Estimates from a network trained on simulations for possibly hypothetical materials (not calculations):

[ML-r²SCAN+rVV10 with HSE06 band edges] Ba(AsF6)2 (P1, #1), Se(As) center, in the growth that favours it most (remark: further charges may be stable): formation energy at the VBM for charge state 0 = 1.14 eV
[ML-r²SCAN+rVV10] C2/m CuAl(11-2) on Pcca BiGaO3(010), fit 4: interfacial dipole = 1.52 eV
[ML-r²SCAN+rVV10 shifted to the HSE06 gap] MgNaI3 (P21/m): α at 589 nm (direct transitions only) = 0.0 per μm
[ML-r²SCAN shifted to the HSE06 gap] CsAgCS3 (Ibca, #73): refractive index along the c axis at 589 nm = 2.18